* C4H4ILiO5 (space group P21/c): ML-r²SCAN+rVV10 electron effective mass m* 5.3 m_e
* hafnium rhodium iridium arsenide (Hf₂RhIrAs₂) (space group Pm, no. 6), arsenic-site carbon: ML-HSE06 (remark: further charges may be stable) charge-state transition level (+1/0) referenced to the VBM 0.13 eV